Surrogate-model predictions

{"compound": "hexagonal cadmium(10-10)/fcc gold(110)", "method": "ML-estimated r2SCAN+rVV10", "work of separation per unit area [J m-2]": 2.17}
{"compound": "P6/mmm AlB2(0001) on I4/mmm Sr4As2O(101)", "method": "ML-estimated r2SCAN+rVV10", "remark": "this method failed a lab check: work of separation", "work of separation per unit area [J m-2]": 1.12}
{"compound": "rhombohedral cadmium cyanamide (01-12)/orthorhombic barium carbonate (100)", "method": "ML-estimated r2SCAN+rVV10", "work of separation per unit area [J m-2]": 0.58}
{"compound": "Cmcm ZrTe5(010) on P21/c Ag2SiS3(10-1)", "method": "ML-estimated r2SCAN+rVV10", "remark": "this method failed a lab check: work of separation", "work of separation per unit area [J m-2]": 0.23}
{"compound": "orthorhombic Ag3Sn(100)/hexagonal SrPd5(0001)", "method": "ML-estimated r2SCAN+rVV10", "work of separation per unit area [J m-2]": 3.15}
{"compound": "rhombohedral arsenic(0001)/rhombohedral yttrium oxyfluoride (01-12)", "method": "ML-estimated r2SCAN+rVV10", "remark": "this method failed a lab check: work of separation", "work of separation per unit area [J m-2]": 0.51}
{"compound": "cubic CoGa(111)/β-Ta2N(0001)", "method": "ML-estimated r2SCAN+rVV10", "work of separation per unit area [J m-2]": 5.26}
{"compound": "fcc silver(111)/hexagonal hafnium(10-11)", "method": "ML-estimated r2SCAN+rVV10", "work of separation per unit area [J m-2]": 3.01}
{"compound": "Fm-3m BaO(100) on P4/nmm LaCuOS(101)", "method": "ML-estimated r2SCAN+rVV10", "work of separation per unit area [J m-2]": 1.02}
{"compound": "cubic iridium(111)/tetragonal InPS4(100)", "method": "ML-estimated r2SCAN+rVV10", "remark": "this method failed a lab check: work of separation", "work of separation per unit area [J m-2]": 1.78}
{"compound": "L10 NbIr(101)/orthorhombic Ba2ZnAs2(010)", "method": "ML-estimated r2SCAN+rVV10", "remark": "this method failed a lab check: work of separation", "work of separation per unit area [J m-2]": 1.68}
{"compound": "CsCl-type TbZn(100)/cubic LiZn(111)", "method": "ML-estimated r2SCAN+rVV10", "work of separation per unit area [J m-2]": 1.81}